Surrogate-model predictions

compound	symmetry	system	functional	remark	result
monoclinic hafnium(IV) oxide	-	defect pair of a copper interstitial and a hydrogen interstitial (Cu$_{\mathrm{i}}$–H$_{\mathrm{i}}$)	ML-HSE06	-	binding energy (positive if they attract) (Fermi level at the conduction band's bottom) 0.15 eV
wurtzite GaN	P63mc	Sb on Ga's site next to Si on Ga's site	ML-HSE06	-	binding energy (positive if they attract) (Sb_Ga(+2) + Si_Ga(+1) + e⁻ → Sb_Ga–Si_Ga(+2)) -0.56 eV
zinc-blende GaAs	F-43m	Be on Ga's site next to Li on Ga's site	ML-estimated HSE06	shallow levels aren't counted	transition level below conduction band (-1/-2) 1.03 eV
rhombohedral perovskite lanthanum aluminium oxide	-	defect pair of lanthanum-site arsenic and lanthanum-site strontium (As$_{\mathrm{La}}$–Sr$_{\mathrm{La}}$)	surrogate HSE06	shallow levels aren't counted	transition level above valence band (-1/-3) 3.98 eV
monoclinic zirconium(IV) oxide	-	defect pair of zirconium-site barium and oxygen-site carbon (Ba$_{\mathrm{Zr}}$–C$_{\mathrm{O}}$)	ML-predicted HSE06	-	binding energy (positive if they attract) (Ba_Zr(0) + C_O(+6) → Ba_Zr–C_O(+6)) 1.64 eV
c-elemental silicon	-	defect pair of substitutional arsenic and a chromium interstitial (As$_{\mathrm{Si}}$–Cr$_{\mathrm{i}}$)	surrogate HSE06	-	binding energy (positive if they attract) (Fermi level at the conduction band's bottom) 0.16 eV
argutite (germanium(IV) oxide)	-	defect pair of germanium-site beryllium and a germanium vacancy (Be$_{\mathrm{Ge}}$–V$_{\mathrm{Ge}}$)	ML-HSE06	-	binding energy (positive if they attract) (between neutral defects) 1.67 eV
α-Al2O3	R-3c	Ge on Al's site next to interstitial Cu	ML-predicted HSE06	-	binding energy (positive if they attract) (Ge_Al(-1) + Cu_i(+1) → Ge_Al–Cu_i(0)) 1.21 eV
rutile (titanium(IV) oxide)	-	defect pair of titanium-site indium and a sodium interstitial (In$_{\mathrm{Ti}}$–Na$_{\mathrm{i}}$)	ML-predicted HSE06	shallow levels aren't counted	transition level above valence band (+1/0) 0.31 eV
rocksalt magnesium monoxide	-	diffusion of magnesium-site germanium via magnesium vacancies, 2- charge state	surrogate HSE06	-	migration barrier 2.26 eV
A-lanthanum sesquioxide	-	defect pair of lanthanum-site silicon and a hydrogen interstitial (Si$_{\mathrm{La}}$–H$_{\mathrm{i}}$)	estimated HSE06	shallow levels aren't counted	transition level above valence band (0/-2) 4.91 eV
β-Si3N4	P63/m	Hf on Si's site next to Sn on Si's site	ML-predicted HSE06	-	binding energy (positive if they attract) (Fermi level at the conduction band's bottom) -1.29 eV
diamond-cubic germanium	-	defect pair of substitutional bismuth and a copper interstitial (Bi$_{\mathrm{Ge}}$–Cu$_{\mathrm{i}}$)	ML-predicted HSE06	shallow levels aren't counted	transition level above valence band (+2/0) 0.61 eV
4H-carborundum	P6$_3$mc, No. 186	defect pair of carbon-site aluminum and carbon-site boron (Al$_{\mathrm{C}}$–B$_{\mathrm{C}}$)	ML-HSE06	-	binding energy (positive if they attract) (between neutral defects) 1.33 eV
bixbyite diindium trioxide	-	defect pair of a chlorine interstitial and a copper interstitial (Cl$_{\mathrm{i}}$–Cu$_{\mathrm{i}}$)	ML-predicted HSE06	-	binding energy (positive if they attract) (between neutral defects) 0.05 eV
zincblende aluminium arsenide	-	germanium interstitial migration, 2+ charge state	surrogate HSE06	-	migration barrier 1.29 eV